In place of calculations or measurements, all entries below give a machine-learned model's estimate of what the named method would yield. Some random noise has been added.

Going by estimated r2SCAN, the best-site segregation energy (interface minus semiconductor interior) for vanadium at an interstitial site at the boundary between Si(111) and a film of Cr3Ga (remark: an idealized interface) should be -2.3 eV.
Turning to a substitutional Al atom located at the Si(111)/Cr3Ga boundary (remark: an idealized interface), the estimated r2SCAN interface segregation energy amounts to -1.62 eV.
Entry for substitutional Bi on the O site and H at a site normally held by O in adjacent positions in the bixbyite Y2O3 lattice: estimated HSE06 pair dissociation energy (energy needed to split the neutral pair into isolated neutral defects) = 0.16 eV.
Based on estimated r2SCAN, the segregation energy (minimum dopant energy over interface sites minus its energy within the semiconductor) for the As_Si substitutional defect at the interface of Ta2AlC on Si(001) (remark: an idealized interface) is estimated at -1.1 eV.
